ML estimates for known or invented materials (not simulated directly).

[ML-r2SCAN+rVV10] a-Bi36.7Al4.1O55N4.1 (remark: a learned potential made the glass): formation energy = -1.40 eV/atom
[ML-r²SCAN] Hf6NiRh5 (Immm, orthorhombic): estimated band gap = 0.00 eV
[ML-r²SCAN] amorphous P55Mo45 oxynitride with 13% N (remark: a learned potential made the glass): static dielectric constant = 9.4
[ML-r2SCAN+rVV10] MnSb2Se4 (C2/m), neutral Mn vacancy, Mn-rich: defect formation energy = 2.07 eV
[ML-HSEsol] Mg6Cd6PbGe11P24 (C2, monoclinic): estimated band gap = 1.62 eV
[ML-r²SCAN] HfZr3Nb5N11 (P-3, trigonal): energy of formation = -1.49 eV/atom
[ML-r2SCAN on a learned potential's paths] Pd3CuAu (C2/c, monoclinic), gold vacancy migration, path: the easiest: migration barrier = 1.17 eV
[ML-r2SCAN+rVV10] a-P14.7Hf14.4Al2.2O68.8 (remark: a learned potential made the glass): density = 5.17 g/cm³
[ML-r²SCAN] LaRuIn3 (Pm-3n), La and In on each other's sites, charge: 0: energy to exchange two nearby atoms = 1.47 eV
[ML-r²SCAN] Ba3W2O9 (R-3c, rhombohedral), neutral tungsten vacancy defect (Vac(W)), in the tungsten-rich limit: defect formation energy = 12.61 eV
[ML-r2SCAN+rVV10 with HSE06 band edges] Al(111) on In2O3(11−20) (corundum structure): electron barrier = -0.73 eV
[ML-HSE] amorphous gallium-germanium-arsenic-sulfur (13 at.% Ga, 20 at.% Ge, 15 at.% As and 52 at.% S) (remark: a learned potential made the glass): estimated gap without tail states = 2.39 eV